Crystal  Symmetry  Case  Method  Result
TiY₃As₄  No. 65  -  ML-DFT (r2SCAN)  estimated bandgap energy 0.00 eV
In4SeSCl8  Pmc21  at 300 K  ML-DFT (r2SCAN)  monoisotopic lattice thermal conductivity 0.84 W/m-K